Properties predicted by machine learning for materials that may not exist (not simulated directly):

ML-r²SCAN+rVV10 run on hexagonal molybdenum diselenide (0001) covered by β-Mo2N (101) (remark: this method failed a lab check) finished: work of separation = 1.70 J/m²
ML-r²SCAN+rVV10 run on cubic silicon (100) covered by orthorhombic antiperovskite Ba3GeO (010), fit 2 (remark: this method failed a lab check) finished: work of separation = 1.80 J/m²
ML-DFT-r2SCAN run on amorphous Si61Al39 oxynitride with 39% N (remark: a learned potential made the glass) finished: predicted gap with tail states = 3.54 eV
ML-HSE06 with spin-orbit coupling where it matters run on CdCoGeO4 (P4_122, tetragonal), carriers: electrons finished: mean electron mass = 0.29 m_e